Estimates for ideal, clean interfaces

surrogate r²SCAN+rVV10 gives the orthorhombic LaRh(010)/hexagonal Ni3N(0001) interface an ideal work of separation (W_sep) of 2.88 J/m².

surrogate r²SCAN+rVV10 gives the cubic HoTl(100)/hexagonal AlN(10-10) interface (remark: this method failed a lab check: work of separation) an ideal work of separation (W_sep) of 2.31 J/m².

surrogate r²SCAN+rVV10 gives the rhombohedral CaSnF6(01-12)/hexagonal InN(0001)A interface an ideal work of separation (W_sep) of 1.09 J/m².

surrogate r²SCAN+rVV10 gives the chalcopyrite-type CuPN2(101)/tetragonal MgH2(100) interface an ideal work of separation (W_sep) of 1.82 J/m².

surrogate r²SCAN+rVV10 predicts that P6/mmm YB2(10-10) on P-3m1 HfSe2(0001) (remark: this method failed a lab check: work of separation) has an ideal work of separation (W_sep) of 1.66 J/m².

surrogate r²SCAN+rVV10 predicts that Im-3m W(110) on Pnma Ca3SiO(100) (remark: this method failed a lab check: work of separation) has an ideal work of separation (W_sep) of 1.31 J/m².

surrogate r²SCAN+rVV10 predicts that P6/mmm TaB2(0001) on Pnma TiB(101) has an ideal work of separation (W_sep) of 5.86 J/m².

surrogate r²SCAN+rVV10 gives the α2-Ti3Al(10-10)/fcc Rh(100) interface an ideal work of separation (W_sep) of 5.89 J/m².

surrogate r²SCAN+rVV10 gives the C15 ScNi2(100)/hexagonal TiB2(0001) interface an ideal work of separation (W_sep) of 4.85 J/m².

surrogate r²SCAN+rVV10 predicts that the hexagonal LiPd(10-10)/rock-salt KI(100) interface (remark: this method failed a lab check: work of separation) has an ideal work of separation (W_sep) of 0.69 J/m².

surrogate r²SCAN+rVV10 predicts that I41/amd MoB(001) on P63/mmc Ti2GaN(10-11) has an ideal work of separation (W_sep) of 3.45 J/m².

surrogate r²SCAN+rVV10 predicts that the c-BN(110)/cubic LaN(100) interface has an ideal work of separation (W_sep) of 1.61 J/m².

surrogate r²SCAN+rVV10 gives Fm-3m Fe3Al(111) on P63mc PbI2(0001) (remark: this method failed a lab check: work of separation) an ideal work of separation (W_sep) of 0.88 J/m².

surrogate r²SCAN+rVV10 predicts that the orthorhombic ZrGe2(010)/monoclinic Nb2Se(001) interface has an ideal work of separation (W_sep) of 1.65 J/m².

surrogate r²SCAN+rVV10 gives the cubic V3Si(100)/hexagonal MoS2(0001) interface (remark: this method failed a lab check: work of separation) an ideal work of separation (W_sep) of 1.5 J/m².

surrogate r²SCAN+rVV10 predicts that the orthorhombic BiVO4(001)/orthorhombic ScAlN2(100) [wurtzite (11-20)] interface has an ideal work of separation (W_sep) of 2.28 J/m².

surrogate r²SCAN+rVV10 predicts that the body-centered tetragonal In(001)/orthorhombic InBr(010) interface (remark: this method failed a lab check: work of separation) has an ideal work of separation (W_sep) of 0.45 J/m².

surrogate r²SCAN+rVV10 predicts that the NaTl-type LiGa(110)/cubic CoSi2(110) interface has an ideal work of separation (W_sep) of 2.16 J/m².

surrogate r²SCAN+rVV10 gives the fcc Co(100)/rhombohedral Ba3Nb2O8(01-12) interface (remark: this method failed a lab check: work of separation) an ideal work of separation (W_sep) of 0.7 J/m².

surrogate r²SCAN+rVV10 gives the cubic Nb3Ge(100)/TiSi2(010) (Cmcm) interface an ideal work of separation (W_sep) of 4.01 J/m².

surrogate r²SCAN+rVV10 gives the CuZn(110)–olivine-structured BeAl2O4(101) interface (remark: this method failed a lab check: a work of adhesion's change between two substrates) a separation work of 0.88 J/m².

surrogate r²SCAN+rVV10 predicts that the Cd(0001)–Fe2P-structured Pd2Si(0001) interface (remark: this method has passed no lab check, and failed one on pairs that react) has a separation work of 2.07 J/m².

surrogate r²SCAN+rVV10 gives the δ-NbN(100)/orthorhombic CuSbS2(001) interface (remark: this method failed a lab check: work of separation) an ideal work of separation (W_sep) of 1.24 J/m².

surrogate r²SCAN+rVV10 gives Imm2 Cu2SnTe3(121) on I4/mcm TiSb2(112) an ideal work of separation (W_sep) of 1.16 J/m².